Estimated by a model fitted to DFT

- P63/mmc Sm(0001) on Pbcn V2C(111): estimated r2SCAN+rVV10 work of separation W_sep 3.29 J m⁻²